AlCl6Tl3 [P2_1] / ML-DFT-HSE06 / predicted band gap: 4.62 eV
BF5Ra [P2_1] / ML-DD-RSH-CAM with spin-orbit coupling / predicted band gap: 11.24 eV
F64H16InNa15Pt8 [C2] / ML-DFT-HSE06 / predicted band gap: 3.97 eV
Cr12Ga2S24Zn3 [I-4m2] / ML-DFT-HSE06 / predicted band gap: 1.73 eV
AlIrLaO6 [P-31c] / ML-DFT-HSE06 / predicted band gap: 1.82 eV
Ba2Hf7O16 [R-3] / ML-DFT-HSE06 / predicted band gap: 5.86 eV
Sr2CNpN4 [P2/m] / ML-DFT-HSE06 / predicted band gap: 1.50 eV
SbO(AsO4) [P41212] / ML-DFT-HSE06 / predicted band gap: 3.89 eV
Co2CuH3 [I4/mmm] / ML-DFT-HSE06 / predicted band gap: 0.00 eV
AgCsF6Sn [F-43m] / ML-DFT-HSE06 / predicted band gap: 4.51 eV
AsCr2IO4 [R3m] / ML-DFT-HSE06 / predicted band gap: 2.25 eV
Ti11Mn5Ga5GeO32 [P-1] / ML-DFT-HSE06 / predicted band gap: 1.96 eV
AgCdCl4 [P21/c] / ML-DFT-HSE06 / predicted band gap: 1.45 eV
RbAuPSeS2 [C2/m] / ML-DFT-HSE06 / predicted band gap: 2.27 eV
Co5TaTi4 [P4/mmm] / ML-DFT-HSE06 / predicted band gap: 0.00 eV
ordered Mg0.25Zn0.75H4NF3 [P-1] / ML-DFT-HSE06 / predicted band gap: 7.21 eV
O8PbSn3 [Immm] / ML-DFT-HSE06 / predicted band gap: 1.98 eV
magnesium indium oxide [C2/c] / ML-DFT-HSE06 / predicted band gap: 3.17 eV
AlLiMg2S4 [I-4] / ML-GW (G0W0@HSE06) / predicted band gap: 5.86 eV
BaTa2S3(AsS4)2 [R-3c] / ML-DFT-HSE06 / predicted band gap: 2.07 eV
H20Mo14S2 [Cm] / ML-DFT-HSE06 / predicted band gap: 0.11 eV
Al3As2Sb [P-4] / ML-DFT-HSE06 / predicted band gap: 1.67 eV
O2SmTe [P2_1/c] / ML-DFT-HSE06 (remark: 4f levels left out) / predicted band gap: 0.46 eV
Ge14H17N3O4S [P-1] / ML-DFT-HSE06 / predicted band gap: 2.81 eV
Ga2Ge2Mg [P-1] / ML-DFT-HSE06 / predicted band gap: 0.00 eV
AlBiMnSc2 [P-6m2] / ML-HSE06+D3 / predicted band gap: 0.00 eV
Tl2S3 [P61] / ML-G0W0 with spin-orbit coupling / predicted band gap: 1.57 eV
Cu2In2S6Si [Cc] / ML-HSEsol / predicted band gap: 1.81 eV
Be3Cd4O12Si3Te [P-43n] / ML-DFT-HSE06 / predicted band gap: 4.25 eV
S12Ti6V [C2/m] / ML-DFT-HSE06 / predicted band gap: 0.00 eV
N8Sr4UZr3 [R-3m] / ML-DFT-HSE06 / predicted band gap: 0.00 eV
C13H6F5N [P-1] / ML-DFT-HSE06 / predicted band gap: 3.44 eV